Machine-learning estimates for possibly hypothetical materials (not simulated directly).

When trigonal La₂O₂Se(0001) covered by CaCu5-type YCo₅(0001) is calculated with ML-r2SCAN+rVV10 with HSE06 band edges (remark: this method failed a lab check), the electron barrier is 1.10 eV.
We ran ML-r2SCAN on melt-quenched amorphous Ga₂₉.₃Ti₁₃.₂O₃₁.₆N₂₅.₉ (remark: a learned potential made the glass) and found that its static dielectric constant is 18.0.
We ran ML-HSE06 + SOC on GaAs/AlP0.6875Sb0.3125 on In0.5Ga0.5P(001) (remark: this method failed a lab check) and found that its hole barrier from the first layer into the second is 0.19 eV.
When Ca₆Rb₂Sb₃Br₂F₃ (space group I4/mmm, No. 139) is calculated with ML-r2SCAN+rVV10, the hole mass is 0.52 m_e.
We ran ML-r2SCAN+rVV10 with HSE06 band edges on SrHfN₂(001) [P4/nmm] covered by cubic VN(100) (remark: this method failed a lab check) and found that its electron barrier is 0.95 eV.
We ran ML-HSE06 on LiIrS₂O₈ (space group P1̄, No. 2) and found that its electronic permittivity is 2.97.
When monoclinic Nb₂O₅(100)/hexagonal ZnO(0001)B, lattice match 4 is calculated with ML-r2SCAN+rVV10 with HSE06 band edges, the valence offset (film less substrate) is -0.58 eV.
When InLiGe₇Se₄O₇ (space group P1̄, No. 2) is calculated with ML-r2SCAN+rVV10, the bulk modulus is 28.2 GPa.
When a film of tetragonal Ba₄Sb₂O(001) on cubic SrS(100) is calculated with ML-r2SCAN+rVV10 (remark: this method failed a lab check), the work of separation is 0.56 J/m².
We ran ML-r2SCAN+rVV10 with HSE06 band edges on wurtz-stannite Cu₂CdSiS₄(010)/hexagonal ZnO(0001)A and found that its valence offset (film less substrate) is 1.36 eV.
When Ni₁₈Ge₇Si₂(112̄6) surface (space group R3m, No. 160) is calculated with ML-BEEF-vdW, on RPBE's structures, the adsorption energy of H by BEEF-vdW is -0.55 eV.
When AgNbO3/LaScO3 on KTaO3(001) is calculated with an ML model of a dielectric-dependent hybrid + SOC (remark: this method failed a lab check), the electron barrier from the first layer into the second is 3.18 eV.
When cubic GaAs(110) covered by cubic YH₂(111) is calculated with ML-r2SCAN+rVV10 with HSE06 band edges (remark: this method failed a lab check), the electron barrier is 0.61 eV.
We ran ML-r2SCAN on SiO₂/HfO₂ (amorphous, oxide dipole layer with Be/Eu = 75/25) (remark: a learned potential made the glass; this method failed a lab check; the HfO2 is largely crystalline) and found that its threshold shift is -0.065 V.
We ran ML-r2SCAN+rVV10 on melt-quenched amorphous Si-Sr-P-O (cation ratio Si:Sr:P = 71:16:13) (remark: a learned potential made the glass) and found that its formation energy is -2.96 eV/atom.
We ran ML-HSE06 on K3Ba2UO6 (space group C2/m) and found that its estimated band gap is 3.56 eV.
We ran ML-r2SCAN+rVV10 on Bi₁₀Sc₅Rb₉Cs₆Se₃₀ (space group Pmmn, No. 59) and found that its mean electron effective mass is 0.48 electron masses.
When melt-quenched amorphous Al-Si-Y-O (cation ratio Al:Si:Y = 52:36:12) is calculated with ML-r2SCAN (remark: a learned potential made the glass), the formation energy is -3.12 eV/atom.
When Pt₆VMg (space group P4/mmm, No. 123) is calculated with ML-r2SCAN, the bulk modulus is 232 GPa.
We ran ML-r2SCAN+rVV10 on a neutral missing Ag atom in In₃Ag₂GePdSe₅ (space group Pm, No. 6) (in the silver-rich limit) and found that its formation energy is 0.31 eV.
When Pt₂Si(100) with an In(101) overlayer is calculated with ML-r2SCAN+rVV10 (remark: this method failed a lab check), the work of separation is 2.18 J/m².
We ran ML-r2SCAN on Sn₃Ta₅Sc₃La₂O₂₆ (space group P4̄2c, No. 112) and found that its mean electron effective mass is 1.38 electron masses.
We ran ML-r2SCAN on the (21-31) surface of Zr4Zn9Fe3Pd2 (space group R3) and found that its adsorption energy of O by r2SCAN is -2.35 eV.
We ran ML-r2SCANh on InNaK₂As₂ (space group Ibam, No. 72) and found that its electronic permittivity is 6.30.